Estimates for ideal, clean interfaces

[ML-estimated r2SCAN+rVV10] P-421m BaS3(100)/P-3m1 ThCu2P2(0001) interface: separation work = 0.78 J/m2
[ML-estimated r2SCAN+rVV10] Pm-3m ThTe(110)/Cmce Bi2TeO6(010) interface (remark: this method failed a lab check: work of separation): separation work = 4.58 J/m2
[ML-estimated r2SCAN+rVV10] MgWO4(010) (wolframite type)/Zr(0001) interface (remark: this method failed a lab check: a work of adhesion's change between two substrates): ideal work of separation (W_sep) = 2.32 J/m2
[ML-estimated r2SCAN+rVV10] Ti-terminated Ti5Si3(10−11) (Mn5Si3 type)/CoAl(110) interface (remark: this method has passed no lab check, and failed one on pairs that react): ideal work of separation (W_sep) = 3.53 J/m2
[ML-estimated r2SCAN+rVV10] Imma Zn2SnO4(001) [spinel (100)]/R-3m CuGaO2(01-12) interface: separation work = 1.7 J/m2
[ML-estimated r2SCAN+rVV10] Pm-3n W(100)/Pnma SrNbO3(010) interface: separation work = 3.14 J/m2
[ML-estimated r2SCAN+rVV10] Pm-3m KZnF3(110)/Fm-3m CaO(100) interface: separation work = 0.84 J/m2
[ML-estimated r2SCAN+rVV10] P-31c Ti3O(10-10)/P63/mmc Tb(10-11) interface: separation work = 3.02 J/m2
[ML-estimated r2SCAN+rVV10] R-3c Al2O3(0001)/R-3m KYS2(0001) interface: separation work = 0.71 J/m2
[ML-estimated r2SCAN+rVV10] Fm-3m NiSi2(110)/P42/mnm ZnF2(100) interface (remark: this method failed a lab check: work of separation): separation work = 0.37 J/m2
[ML-estimated r2SCAN+rVV10] Fd-3m La2Hf2O7(110)/Pnma NaMgF3(001) interface: separation work = 0.83 J/m2
[ML-estimated r2SCAN+rVV10] P4/mbm Nb3Si2(111)/P63/mmc Ti(10-10) interface: separation work = 4.68 J/m2
[ML-estimated r2SCAN+rVV10] P63/mmc Mg(10-10) on R-3m NaN3(11-20) (remark: this method failed a lab check: work of separation): separation work = 0.49 J/m2
[ML-estimated r2SCAN+rVV10] R-3m Sb(0001)/Pm-3m ScAl3(111) interface: separation work = 0.92 J/m2
[ML-estimated r2SCAN+rVV10] Fm-3m ScAs(100)/Pm-3n W(100) interface: separation work = 2.87 J/m2
[ML-estimated r2SCAN+rVV10] P6/mmm La10Si8O3(10-10)/Pm-3m MgPd(110) interface: separation work = 1.97 J/m2